Cu8CaLi3As3S14 (C2/c, no. 15) by ML-DFT (r2SCAN) → hole mass 1.44 m_e
Sn2MnBa3O9 (P-3m1, no. 164) by ML-r2SCAN+U → hole mass 2.29 m_e
BaLaIrH6Te (P2/m) by ML-DFT (r2SCAN) → hole mass 0.87 m_e
C4H10Mo2O10Zn (C2/c) by ML-r2SCAN+rVV10 → hole mass 9.6 m_e